MnH18Au4C12N12 (space group I-42d) | ML-r2SCAN+rVV10 | effective mass of electrons 1.4 m₀
CdHfN2 (space group R-3m, No. 166) | ML-HSE06 with spin-orbit coupling where it matters, over all directions | effective mass of electrons 0.5 m₀
RbCaIBr2 (space group P4mm, No. 99) | ML-r2SCAN+rVV10 | effective mass of electrons 0.4 m₀
MgHf(WO4)3 (space group R3c, No. 161) | ML-r2SCAN | effective mass of electrons 3 m₀